A fitted model's guesses (not simulated directly)

## (NH4)2MgF4 (P21/c), at 300 K
ML-r2SCAN results
isotope-pure lattice thermal conductivity (LTC): 3.4 W/mK

## NaTaO3/BaSnO3 interface on LaScO3(001)
an ML model of a dielectric-dependent hybrid+SOC results
remark: this method failed a lab check
valence band discontinuity ΔE_v (positive if higher in the first layer): 0.44 eV

## monoclinic Fe3O (Cm, No. 8)
ML-OFR2 results
E_form: -0.53 eV atom⁻¹

## monolayer HfSe2 supported on Au(110)
ML-r2SCAN+rVV10 with HSE06 band edges results
remark: this method failed a lab check
φ_Bn: 0.23 eV

## amorphous C60Ge37H3 at 2.712 g/cm³
ML-r2SCAN results
remark: a learned potential made the glass
static relative permittivity ε_r: 14.8

## glassy HfNbOxNy (Hf:Nb = 64:36, O:N = 60:40)
ML-r2SCAN+rVV10 results
remark: a learned potential made the glass
density: 8.24 g/cm^3

## melt-quenched amorphous Fe0.88Mo0.03P0.09
ML-r2SCAN results
remark: a learned potential made the glass
density: 7.51 g/cm^3

## Y16Ti15SnO56 (R-3m)
ML-r2SCAN results
E_form: -3.58 eV atom⁻¹